* MnCu2Al on Ge(111): ML-r²SCAN with HSE06 band edges (remark: this method failed a lab check) electron Schottky barrier 0.5 eV
* EuSi2 on Si(001), with segregated Mg: ML-r²SCAN with HSE06 band edges (remark: this method failed a lab check) electron Schottky barrier 0.5 eV
* YSb/O-terminated diamond (110): ML-r²SCAN with HSE06 band edges (remark: this method failed a lab check) electron Schottky barrier 3.3 eV
* RhGa/c-BN (110): ML-r²SCAN with HSE06 band edges (remark: this method failed a lab check) electron Schottky barrier 2.7 eV
* ScB2 on β-Ga2O3(100): ML-r²SCAN with HSE06 band edges (remark: this method failed a lab check) electron Schottky barrier 0.1 eV
* NbGa3/Si (001), with interfacial S: ML-r²SCAN with HSE06 band edges (remark: this method failed a lab check) electron Schottky barrier 0.4 eV
* Ca5Sb3/AlGaN2 (0001): ML-r²SCAN with HSE06 band edges (remark: this method failed a lab check) electron Schottky barrier 0.9 eV
* Ti2AlC/Ge (111): ML-r²SCAN with HSE06 band edges (remark: this method failed a lab check) electron Schottky barrier 0.5 eV
* Pt5Ga3 on Ge(110): ML-r²SCAN with HSE06 band edges (remark: this method failed a lab check) electron Schottky barrier 0.6 eV
* V3Rh on InAs(001): ML-r²SCAN with HSE06 band edges (remark: this method failed a lab check) electron Schottky barrier -0.3 eV
* Mg2Er/Si (111), with interfacial Zr: ML-r²SCAN with HSE06 band edges (remark: this method failed a lab check; 4f levels left out) electron Schottky barrier 0.3 eV
* PdSn on ZnO(0001): ML-r²SCAN with HSE06 band edges (remark: this method failed a lab check) electron Schottky barrier -0.1 eV
* TaPd3/Si (110), with interfacial Ir: ML-r²SCAN with HSE06 band edges (remark: this method failed a lab check) electron Schottky barrier 0.7 eV
* WNi4/GaAs (001): ML-r²SCAN with HSE06 band edges (remark: this method failed a lab check) electron Schottky barrier 0.7 eV
* PdGe/GaN (000-1): ML-r²SCAN with HSE06 band edges (remark: this method failed a lab check) electron Schottky barrier 1.3 eV
* La3S4/CdSe (0001): ML-r²SCAN with HSE06 band edges (remark: this method failed a lab check) electron Schottky barrier -0.5 eV
* RhSn2/O-terminated diamond (111): ML-r²SCAN with HSE06 band edges (remark: this method failed a lab check) electron Schottky barrier 4.2 eV
* YIn3 on GaSb(110): ML-r²SCAN with HSE06 band edges (remark: this method failed a lab check) electron Schottky barrier 0.3 eV
* YAg/4H-SiC (000-1): ML-r²SCAN with HSE06 band edges (remark: this method failed a lab check) electron Schottky barrier 2.0 eV
* Mo2B on BP(001): ML-r²SCAN with HSE06 band edges (remark: this method failed a lab check) electron Schottky barrier 1.2 eV
* Mn2Ga5/Si (001): ML-r²SCAN with HSE06 band edges (remark: this method failed a lab check) electron Schottky barrier 0.5 eV
* Cr3Si on AlGaN2(10-10): ML-r²SCAN with HSE06 band edges (remark: this method failed a lab check) electron Schottky barrier 1.7 eV
* ScPd/Si (111), with interfacial Ga: ML-r²SCAN with HSE06 band edges (remark: this method failed a lab check) electron Schottky barrier 0.4 eV
* WRh3/SiGe (001): ML-r²SCAN with HSE06 band edges (remark: this method failed a lab check) electron Schottky barrier 0.8 eV
* NbPt2/InAlP2 (001): ML-r²SCAN with HSE06 band edges (remark: this method failed a lab check) electron Schottky barrier 1.1 eV
* NiSi2/β-Ga2O3 (010): ML-r²SCAN with HSE06 band edges (remark: this method failed a lab check) electron Schottky barrier 0.4 eV
* TiSe/Si (111): ML-r²SCAN with HSE06 band edges (remark: this method failed a lab check) electron Schottky barrier 0.4 eV
* RhBi on InAlP2(001): ML-r²SCAN with HSE06 band edges (remark: this method failed a lab check) electron Schottky barrier 1.2 eV
* Ti3AlC2/diamond (001): ML-r²SCAN with HSE06 band edges (remark: this method failed a lab check) electron Schottky barrier 4.0 eV
* RhPb2/InGaP2 (110): ML-r²SCAN with HSE06 band edges (remark: this method failed a lab check) electron Schottky barrier 0.9 eV
* VSb2/3C-SiC (001): ML-r²SCAN with HSE06 band edges (remark: this method failed a lab check) electron Schottky barrier 0.4 eV
* PdGa/AlGaN2 (10-10): ML-r²SCAN with HSE06 band edges (remark: this method failed a lab check) electron Schottky barrier 2.1 eV